Surrogate-model predictions

zinc-blende ZnTe, Mg(Zn) diffusing via V(Zn) carrying total charge -2 | surrogate r2SCAN | diffusion barrier: 1.26 eV